Estimated by a model fitted to DFT

compound; functional; interfacial work of separation [J m-2]
ScB₂ (11-20) (P6/mmm) covered by Cu₆Sn₅ (001) (C2/c); surrogate r2SCAN+rVV10; 3.03